README: all listed values are machine-learned estimates of what the stated method would give and should not be cited as calculations or measurements. Some random noise has been added.

With the ML-r2SCAN functional, the interface segregation energy (referenced to the dopant inside the semiconductor, negative if the best interface site attracts it) for a single Be atom replacing Ge located at the Ge(001)/Pb boundary (remark: an idealized interface) works out to about 0.2 eV.
For a substitutional Zn atom at the buried interface of amorphous AlO1.29N0.14-covered Si(001) (remark: an idealized interface; a learned potential made the glass), the segregation energy (negative when the best interface site is more stable than a site inside the semiconductor) at the ML-r2SCAN level of theory is about -0.38 eV.
The ML-r2SCAN prediction for the dopant segregation energy (best interface site relative to the semiconductor interior, negative if the interface is preferred) of NiSi (MnP type) on SiGe(110) with an interstitial Nb atom at the interface (remark: an idealized interface) is -1.6 eV.
We report the ML-r2SCAN interfacial segregation energy (energy at the preferred interface site, taking the semiconductor interior as zero) for the Pd_i defect at the TaC/SiGe(001) interface (remark: an idealized interface) as about -2.36 eV.
For an interstitial vanadium atom where Zr5Ge3 meets Si(001) (remark: an idealized interface), the ML-r2SCAN bulk-to-interface segregation energy is -2.6 eV.
For reference, the ML-r2SCAN segregation energy (best interface site versus semiconductor bulk, negative values favour pile-up) for a single Fe interstitial at the plane of contact between NbCr2 and Si(001) (remark: an idealized interface) is -3.1 eV.
For the solute segregation energy (energy with the dopant at its preferred interface site less that with it in the semiconductor) for Sb at a site normally held by Si at the junction of amorphous Sc0.8Y0.2O1.5 and Si(001) (remark: an idealized interface; a learned potential made the glass), the ML-r2SCAN value is -0.2 eV.
The predicted segregation energy (best interface site versus semiconductor bulk, negative values favour pile-up) for interstitial Mn sitting between the Cu (fcc) film and the Si(111) surface (remark: an idealized interface), using ML-r2SCAN, is -1.7 eV.
Turning to the Si_Ge substitutional defect at the interface that Ge(001) forms with amorphous TiZrO4 (remark: an idealized interface; a learned potential made the glass), the ML-r2SCAN segregation energy (negative when the best interface site is more stable than a site inside the semiconductor) amounts to about -1.6 eV.
In the case of Se occupying one Ge site at the interface that Ge(001) forms with Cd (remark: an idealized interface), the interface segregation energy (lowest-energy interface site minus semiconductor bulk site) from ML-r2SCAN is about -2.39 eV.
